At the ML-r²SCAN level, Ba5Ni6 (P-6m2) shows a density of states at the Fermi energy of 0.70 per eV per atom.